Surrogate-model predictions

Crystal; Case; Functional; Binding energy of the complex (neutral defects, positive = bound) [eV]
h-BN; (Si_B–Fe_i) defect complex; ML-HSE06 hybrid DFT; 1.55